Surrogate-model predictions

surrogate r²SCAN+rVV10 run on tetragonal HfH2(101)/tetragonal Ni2B(110) stack finished: interfacial work of separation = 3.5 J/m²
surrogate r²SCAN+rVV10 run on Pnma GeS(100) on P42/mnm TiO2(100) finished: interfacial work of separation = 0.3 J/m²
surrogate r²SCAN+rVV10 run on P4/mmm MnAl(001) on Fd-3m Si(100) (remark: this method failed a lab check: work of separation) finished: interfacial work of separation = 3.9 J/m²
surrogate r²SCAN+rVV10 run on P4/nmm Ta2Se(001) on R3m InSe(0001) (remark: this method failed a lab check: work of separation) finished: interfacial work of separation = 0.4 J/m²
surrogate r²SCAN+rVV10 run on Pm-3m HoHg(111) on Fm-3m K2S(111) (remark: this method failed a lab check: work of separation) finished: interfacial work of separation = 1 J/m²
surrogate r²SCAN+rVV10 run on trigonal CaCd2Sb2(0001)/cubic Ge(100) stack finished: interfacial work of separation = 1 J/m²
surrogate r²SCAN+rVV10 run on tetragonal Sn(100)/NaTl-type LiGa(110) stack finished: interfacial work of separation = 1.1 J/m²
surrogate r²SCAN+rVV10 run on tetragonal Ni3P(101)/hexagonal Cd(0001) stack finished: interfacial work of separation = 2 J/m²
surrogate r²SCAN+rVV10 run on cubic ScPt(110)/rhombohedral Ni3C(10-14) stack finished: interfacial work of separation = 3.7 J/m²
surrogate r²SCAN+rVV10 run on orthorhombic Zr3AlN(001)/cubic VN(100) stack finished: interfacial work of separation = 2.7 J/m²
surrogate r²SCAN+rVV10 run on L12 ScRh3(110)/rhombohedral LaAlO3(11-20) stack (remark: this method failed a lab check: work of separation) finished: interfacial work of separation = 1.9 J/m²
surrogate r²SCAN+rVV10 run on orthorhombic K2S3(010)/cubic SrTe(100) stack finished: interfacial work of separation = 0.4 J/m²
surrogate r²SCAN+rVV10 run on tetragonal Sr2Nb5O9(001)/fcc Ac(110) stack finished: interfacial work of separation = 2.1 J/m²
surrogate r²SCAN+rVV10 run on CrB-type TaB(001)/TiSi2(010) (Cmcm) stack finished: interfacial work of separation = 4.1 J/m²
surrogate r²SCAN+rVV10 run on Pnma PdGe(011) on I4/mmm MoSi2(101) finished: interfacial work of separation = 2.3 J/m²
surrogate r²SCAN+rVV10 run on orthorhombic LaYO3(110)/hexagonal Al5C3N(0001) stack finished: interfacial work of separation = 1.3 J/m²
surrogate r²SCAN+rVV10 run on Pnma IrSi(101) on P63/mmc Er(0001) finished: interfacial work of separation = 3.8 J/m²
surrogate r²SCAN+rVV10 run on fcc Ac(100)/tetragonal Cu2ZnGeSe4(001) stack (remark: this method failed a lab check: work of separation) finished: interfacial work of separation = 2.7 J/m²
surrogate r²SCAN+rVV10 run on rock-salt NdSb(100)/cubic BP(100) stack (remark: this method failed a lab check: work of separation) finished: interfacial work of separation = 2.1 J/m²
surrogate r²SCAN+rVV10 run on Fdd2 Sr3As4(110) on Ibam SiSe2(010) finished: interfacial work of separation = 0.4 J/m²
surrogate r²SCAN+rVV10 run on hexagonal NbAu2(11-20)/monoclinic TiO(20-1) stack finished: interfacial work of separation = 2.9 J/m²
surrogate r²SCAN+rVV10 run on I41/amd Sn(110) on Fm-3m CaSe(100) (remark: this method failed a lab check: work of separation) finished: interfacial work of separation = 0.4 J/m²
surrogate r²SCAN+rVV10 run on P2/c ScNbO4(010) on I41/a BaWO4(101) finished: interfacial work of separation = 0.8 J/m²
surrogate r²SCAN+rVV10 run on cubic Mo3Ga(110)/orthorhombic GeAsSe(001) stack (remark: this method failed a lab check: work of separation) finished: interfacial work of separation = 2.6 J/m²
surrogate r²SCAN+rVV10 run on I4/mcm Ir3Si(001) on Fm-3m PbTe(100) (remark: this method failed a lab check: work of separation) finished: interfacial work of separation = 2.2 J/m²
surrogate r²SCAN+rVV10 run on Cmcm ZrSi2(021) on Fm-3m CaF2(110) (remark: this method failed a lab check: work of separation) finished: interfacial work of separation = 0.4 J/m²
surrogate r²SCAN+rVV10 run on TiO2(101) (P42/mnm)/hexagonal BeO(0001)B stack finished: interfacial work of separation = 1.4 J/m²
surrogate r²SCAN+rVV10 run on hexagonal Zn(0001)/orthorhombic HfGeTe4(010) stack (remark: this method failed a lab check: work of separation) finished: interfacial work of separation = 0.3 J/m²
surrogate r²SCAN+rVV10 run on zinc-blende BeTe(111)A/hexagonal WSe2(0001) stack finished: interfacial work of separation = 0.2 J/m²
surrogate r²SCAN+rVV10 run on bcc Nb(110)/rock-salt NaI(110) stack (remark: this method failed a lab check: work of separation) finished: interfacial work of separation = 0.7 J/m²
surrogate r²SCAN+rVV10 run on ferroelectric orthorhombic HfO2(110)/orthorhombic BaZnF4(010) stack finished: interfacial work of separation = 1.2 J/m²
surrogate r²SCAN+rVV10 run on cubic BaO(100)/antiperovskite Na3OCl(100) stack finished: interfacial work of separation = 0.7 J/m²